Compound; Symmetry; Case; Method; Ionization potential [eV]
(100) BiInS surface; No. 12; -; ML-r2SCAN+rVV10; 5.0
(011) ZrGeO₄ surface; No. 13; -; ML-r2SCAN; 7.3
(10-10) K₂Ga₆Te₉ surface; No. 164; -; ML-r2SCAN+rVV10; 4.7
Bi2O2(TeO3); P1; (4-30) surface; ML-r2SCAN+rVV10; 5.5
Mg2Ti3Ta2O13; P-1; (001) surface; ML-r2SCAN; 7.4
(101) K₂SiO₃ surface; No. 63; -; ML-r2SCAN; 4.1
(111) Y₂BiGaTe₆ surface; No. 73; -; ML-r2SCAN; 5.3
(041) Ni₃CoO₄ surface; No. 65; -; ML-r2SCAN; 4.1